Estimates for ideal, clean interfaces

[ML-r2SCAN+rVV10] NbSe3 (10-1) deposited on As2Te3 (100) (remark: this method failed a lab check: work of separation): work of separation per unit area = 0.2 J m⁻²
[ML-r2SCAN+rVV10] Pm-3m ZrRu(100) on C2/m CuAl(11-2): work of separation per unit area = 4.2 J m⁻²
[ML-r2SCAN+rVV10] CrO2 (100) deposited on TiB (001): work of separation per unit area = 4.2 J m⁻²
[ML-r2SCAN+rVV10] YPtSb (110) deposited on GaAs (110): work of separation per unit area = 1.1 J m⁻²
[ML-r2SCAN+rVV10] Cd (0001) deposited on YAlO3 (110) (remark: this method failed a lab check: work of separation): work of separation per unit area = 0.7 J m⁻²
[ML-r2SCAN+rVV10] Nb (100) deposited on YPtSb (100) (remark: this method failed a lab check: work of separation): work of separation per unit area = 2.7 J m⁻²
[ML-r2SCAN+rVV10] CoAl (110) deposited on RuSb2 (110) (remark: this method failed a lab check: work of separation): work of separation per unit area = 1.8 J m⁻²
[ML-r2SCAN+rVV10] CuBSe2 (101) deposited on monoclinic HfZrO4 (102) [ferroelectric hafnia (210)]: work of separation per unit area = 1.2 J m⁻²
[ML-r2SCAN+rVV10] TiO (201) deposited on TlBr (110) (remark: this method failed a lab check: work of separation): work of separation per unit area = 0.9 J m⁻²
[ML-r2SCAN+rVV10] Nb3S4 (10-10) deposited on LaBi (100): work of separation per unit area = 1.3 J m⁻²
[ML-r2SCAN+rVV10] LiRhO2 (0001) deposited on PrAlO3 (0001): work of separation per unit area = 1.4 J m⁻²
[ML-r2SCAN+rVV10] Al (111) on top of WC-terminated ζ-Fe2N-type W2C (110) (remark: this method has passed no lab check, and failed one on pairs that react): interface separation energy = 3.4 J m⁻²
[ML-r2SCAN+rVV10] Ce (111) on top of V-terminated aluminium diboride-type VB2 (0001) (remark: this method has passed no lab check, and failed one on pairs that react): interface separation energy = 3.3 J m⁻²
[ML-r2SCAN+rVV10] AuSn (0001) deposited on TiGa3 (112): work of separation per unit area = 2.1 J m⁻²
[ML-r2SCAN+rVV10] Si (110) deposited on ZnTe (110): work of separation per unit area = 1.2 J m⁻²
[ML-r2SCAN+rVV10] MgPd (110) deposited on TaN (10-11) (P-62m): work of separation per unit area = 2.4 J m⁻²
[ML-r2SCAN+rVV10] Co2B (110) deposited on Tb (10-11): work of separation per unit area = 4.3 J m⁻²
[ML-r2SCAN+rVV10] TbMg (111) deposited on Pd (100): work of separation per unit area = 4.1 J m⁻²
[ML-r2SCAN+rVV10] Mn2Au (001) deposited on WC (10-11): work of separation per unit area = 4 J m⁻²
[ML-r2SCAN+rVV10] PdSe2 (001) deposited on orthorhombic SrZrO3 (010): work of separation per unit area = 0.7 J m⁻²
[ML-r2SCAN+rVV10] PdSi (101) deposited on Ge2As2Te5 (0001) (remark: this method failed a lab check: work of separation): work of separation per unit area = 1 J m⁻²
[ML-r2SCAN+rVV10] P-3m1 Co2AlSi2(0001) on Pnma BaSi2O5(100) (remark: this method failed a lab check: work of separation): work of separation per unit area = 0.3 J m⁻²
[ML-r2SCAN+rVV10] Fm-3m Fe3Al(100) on Pnma GaO2H(100) (remark: this method failed a lab check: work of separation): work of separation per unit area = 1.3 J m⁻²
[ML-r2SCAN+rVV10] Ti (0001) on top of ruthenium diboride-type RuB2 (210) (remark: this method has passed no lab check, and failed one on pairs that react): interface separation energy = 5.1 J m⁻²
[ML-r2SCAN+rVV10] Be (10-10) deposited on BaMg2Sb2 (10-11) (remark: this method failed a lab check: work of separation): work of separation per unit area = 0.9 J m⁻²
[ML-r2SCAN+rVV10] Ru (10-10) deposited on Mg (0001): work of separation per unit area = 3.4 J m⁻²
[ML-r2SCAN+rVV10] Co2MnSi (110) deposited on SrIn2P2 (0001) (remark: this method failed a lab check: work of separation): work of separation per unit area = 2.2 J m⁻²
[ML-r2SCAN+rVV10] MnAl (001) deposited on TiTc (100): work of separation per unit area = 5 J m⁻²
[ML-r2SCAN+rVV10] BaMoO3 (110) deposited on CaF2 (110) (remark: this method failed a lab check: work of separation): work of separation per unit area = 1.2 J m⁻²
[ML-r2SCAN+rVV10] WN (10-10) deposited on SrMg (100): work of separation per unit area = 2.2 J m⁻²
[ML-r2SCAN+rVV10] InTe (110) deposited on TaC (100): work of separation per unit area = 1.1 J m⁻²
[ML-r2SCAN+rVV10] P-3m1 MgO2H2(0001) on P63mc CdSe(0001)A: work of separation per unit area = 0.3 J m⁻²